Estimates, from a fitted model

# ML-estimated linear coefficient of thermal expansion [10⁻⁶/K]; ML-estimated thermal conductivity λ [W m⁻¹ K⁻¹]
manganese cobalt iron oxide (MnCo1.85Fe0.15O4), 12 4.70
NaAl0.97B0.03P2O7, 11 3.20
yttrium aluminum oxide (Y3Al7O15), 7.5 10.4
NaAlW2O8, 11 2.33
potassium yttrium copper selenide (KYCuSe3), 20 1.68
strontium nickel antimonide (Sr2NiSb2), 18 12.1
cesium manganese zinc selenide (Cs2Mn3ZnSe8), 19 0.73
beryllium niobium nitride (Be2NbN3), 7.1 10.8
Te2C6FeO6, 16 2.86
TeMo2O6, 13 2.75
CsY(WO4)2, 10 2.52
potassium tungsten oxide (K2W3O10), 14 2.53
intermetallic Pt0.96Ir0.04, 9 49.0
PrOs1.14Si1.86Ti (Cmcm, #63), 9 10.8
magnesium manganese hydride (Mg2MnH6), 19 4.00
Sr0.9Ba0.1Al2Si2O8 (P21/c, #14), 6.7 2.32
K0.94Rb0.06I, 41 1.76
intermetallic Fe1.8Rh0.2, 12 38.7
potassium copper hydride (KCuH3), 30 3.03
Ba0.72Mg0.28CO3, 20 1.91
lithium vanadium copper oxide (Li2V4Cu4O15), 11 2.35
AlLiSr2SiGe, 15 1.60
iron carbide (Fe5C2), 5.5 12.6
palladium phosphide (Pd2P), 14 15.1
Fe2SiO5, 8 7.5
GeO, 16 6.4
Rb2TeO4 (Pnma, #62), 29 1.45
Sr3Cr2Sn3O12, 9 2.90
erbium aluminum silicide (ErAlSi), 12 24.4
lithium sodium bromide (Li0.3Na0.7Br), 44 1.37
Tb2HgTePO5, 11 1.70
CdBr0.6I1.4, 27 0.70